Estimates for ideal, clean interfaces

Formula, Theory, Work of separation [J/m²]
P63/mmc GaS(0001) on R-3m Sb2Te3(0001), ML-estimated r2SCAN+rVV10, 0.2